Rough figures, taken from calculations and perturbed at random.

Q: What is the approximate HSE segregation energy from bulk In0.5Ga0.5As for Mn in place of Al, Ga or In at the interface of In0.5Al0.5As on In0.5Ga0.5As(001) (1.44×10¹⁴ per cm²)? A: about -0.01 eV.
Our approximate r²SCAN estimate of the segregation energy from bulk Si0.5Ge0.5 for interfacial F_i in Si0.5Ge0.5/Si(111) (1.95×10¹⁴ atoms/cm²) (remark: the alloy is an ordered stand-in) is about -0.06 eV.
Approximate r²SCAN segregation energy from bulk GaAs for Ga- or In-site Mg at the In0.5Ga0.5P-on-GaAs(001) interface (0.78×10¹⁴ atoms/cm²): about -0.1 eV.
Approximate r²SCAN predicts the segregation energy from bulk GaAs for P in place of As at the interface of In0.25Ga0.75As on GaAs(001) (1.56×10¹⁴ per cm²) to be about 0.01 eV.
The approximate HSE result for the segregation energy from bulk GaAs of Sb_As at the Al0.25Ga0.75As/GaAs(001) interface (1.56×10¹⁴ atoms/cm²) is about 0.0 eV.
The approximate r²SCAN result for the segregation energy from bulk Al0.25Ga0.75N of B in place of Al or Ga at the interface of Al0.25Ga0.75N on GaN(0001) (2.85×10¹⁴ per cm²) is about 0.06 eV.
Here the impurity energy at the interface relative to the Si interior for Ge on (001) Si with Mg substitution for either Ge or Si at the interface (1.69×10¹⁴ atoms/cm²) is given by approximate r²SCAN as about -1.09 eV.
We report the approximate r²SCAN segregation energy from bulk Si0.25Ge0.75 for Na as an interstitial at the interface of Ge on Si0.25Ge0.75(001) (1.59×10¹⁴ per cm²) (remark: the alloy is an ordered stand-in) as about 0.0 eV.
